Values estimated by a neural network for possibly hypothetical materials.

Within ML-r2SCAN, Cs₄Tb₃Mo₆H₉C₉O₃₈ [R3m] (remark: 4f levels left out) is found to have a predicted E_g of 2.43 eV. Within ML-r2SCAN, Ir₂W₄C [Fd3̄m] is found to have a predicted E_g of 0.00 eV. Within ML-r2SCAN, potassium osmate [I4/mmm] is found to have a predicted E_g of 0.00 eV. Within ML-r²SCAN+rVV10, GaIn₃Pt₄Nb₄ [Pmm2] is found to have a predicted E_g of 0.09 eV. Within ML-r2SCAN, Zn₂Pt₆Ca [C2/m] is found to have a predicted E_g of 0.00 eV. Nb₂Cu₃N₃F [P1] was studied in ML-r²SCAN+rVV10, where its predicted E_g equals 0.00 eV. Within ML-r2SCAN, NiCoTiSc [F4̄3m] is found to have a predicted E_g of 0.00 eV. BiBaKO₄ [P4/nmm] was studied in ML-r²SCAN+rVV10, where its predicted E_g equals 1.31 eV. Within ML-r2SCAN, Sr2Ni5B4 [C2] is found to have a predicted E_g of 0.00 eV. Within ML-r2SCAN, Mg₄InZn₃Sr₂ [P4̄m2] is found to have a predicted E_g of 0.00 eV. Within ML-r2SCAN, Sn₃CrLi₄Te₈ [R3̄m] is found to have a predicted E_g of 0.00 eV. Sr4Pr3Bi4Au5Se4 [Cmc21] was studied in ML-r2SCAN (remark: 4f levels left out), where its predicted E_g equals 0.10 eV. Ba₅Sb₄Bi [Immm] was studied in ML-r2SCAN, where its predicted E_g equals 0.00 eV. Sr₃Sb₂Te₃O₁₄ [I4̄] was studied in ML-r2SCAN, where its predicted E_g equals 3.18 eV. Mo₃Mn₂Li₄F₂₁ [P1] was studied in ML-r²SCAN+U, where its predicted E_g equals 1.55 eV. Within ML-r2SCAN, Ni₆MnGe [P4/mmm] is found to have a predicted E_g of 0.00 eV.